# Estimates from a network trained on simulations (not simulated directly)

With ML-r²SCAN, we obtain for BaMg2IrSn (space group P4/mmm) an ω<sub>p</sub> of 3.0 eV. Calculations on tetragonal WNbGa (space group P4/nmm) with ML-r²SCAN yield an ω<sub>p</sub> of 4.1 eV. Calculations on Mg2InAg5 (space group I4/mmm) with ML-r²SCAN yield an ω<sub>p</sub> of 7.6 eV. Calculations on Mg2Rh6BP (space group R-3m) with ML-r²SCAN yield an ω<sub>p</sub> of 3.6 eV. With ML-r²SCAN, we obtain for tetragonal Ga<sub>4</sub>Pd<sub>3</sub>NiLa<sub>2</sub> (space group P-4m2) an ω<sub>p</sub> of 4.3 eV. Calculations on tetragonal BiInPt<sub>6</sub> (space group P4/mmm) with ML-r²SCAN yield an ω<sub>p</sub> of 2.3 eV. Calculations on orthorhombic Cu<sub>2</sub>Ag<sub>4</sub>Cd (space group Immm) with ML-r²SCAN yield an ω<sub>p</sub> of 7.6 eV. With ML-r²SCAN, we obtain for La4AlGaSb6 (space group Fmmm) an ω<sub>p</sub> of 2.3 eV.